# A fitted model's guesses

[ML-r2SCAN meta-GGA] Ir3Y on top of a-ZrO2, with 2 interfacial O atoms per nm² (remark: a learned potential made the glass): work per unit area to separate the interface without relaxation = 3.62 J/m2
[ML-r2SCAN meta-GGA] MnTi on top of a-Al2O3 (remark: a learned potential made the glass): work per unit area to separate the interface without relaxation = 3.31 J/m2
[ML-r2SCAN meta-GGA] Ba3In on amorphous HfO2 with 7 O/nm² between them (remark: a learned potential made the glass): work per unit area to separate the interface without relaxation = 2.92 J/m2
[ML-r2SCAN meta-GGA] crystalline WZr on amorphous HfO2 with 2 O/nm² between them (remark: a learned potential made the glass): work per unit area to separate the interface without relaxation = 3.67 J/m2
[ML-r2SCAN meta-GGA] largely disordered PtZr on top of a-HfO2 (remark: a learned potential made the glass): work per unit area to separate the interface without relaxation = 3.83 J/m2
[ML-r2SCAN meta-GGA] CoZr on amorphous SiO2 (remark: a learned potential made the glass): work per unit area to separate the interface without relaxation = 2.19 J/m2
[ML-r2SCAN meta-GGA] largely disordered PtZr on top of a-HfO2, with 7 interfacial O atoms per nm² (remark: a learned potential made the glass): work per unit area to separate the interface without relaxation = 3.89 J/m2
[ML-r2SCAN meta-GGA] crystalline Zr3WC4 on top of a-ZrO2, with 2 interfacial O atoms per nm² (remark: a learned potential made the glass): work per unit area to separate the interface without relaxation = 4.02 J/m2
[ML-r2SCAN meta-GGA] largely disordered Lu3Nb on top of a-HfO2, with 4.5 interfacial O atoms per nm² (remark: a learned potential made the glass): work per unit area to separate the interface without relaxation = 4.29 J/m2
[ML-r2SCAN meta-GGA] WMo on top of a-ZrO2 (remark: a learned potential made the glass): work per unit area to separate the interface without relaxation = 2.96 J/m2
[ML-r2SCAN meta-GGA] Co3Mg on top of a-ZrO2 (remark: a learned potential made the glass): work per unit area to separate the interface without relaxation = 2.16 J/m2
[ML-r2SCAN meta-GGA] crystalline TaNb on top of a-HfO2, with 2 interfacial O atoms per nm² (remark: a learned potential made the glass): work per unit area to separate the interface without relaxation = 3.13 J/m2